Estimated by a model fitted to DFT

TaB₂ (0001) on top of NbAu₂ (112̄0); ML-estimated r²SCAN+rVV10; interfacial work of separation: 4.8 J m⁻²